Estimated by a model fitted to DFT

Crystal  Theory  W_sep [J/m²]
monoclinic Ta₂O₅(100)/trigonal SnS₂(0001) stack  surrogate r2SCAN+rVV10  0.24